Values estimated by a neural network

[ML-r2SCAN] La3Ni8Zn (R3m): Fermi velocity vF (rms) = 2.24 ×10⁵ m/s
[ML-r²SCAN shifted to the HSE06 gap + SOC] Be₂Zr₂K₄SeS₇ (Fdd2, orthorhombic): coefficient of direct absorption for 589 nm light = 0.3 per μm
[ML-r²SCAN shifted to the HSE06 gap + SOC] BiBa₄LiTe₃ (Pnma, orthorhombic): coefficient of direct absorption for 589 nm light = 10.5 per μm
[ML-r2SCAN] La₂Si₅GeIr₃Pt₂ (Cmce, orthorhombic): interband part of Im ε(ω) at a photon energy of 1.5 eV = 18.3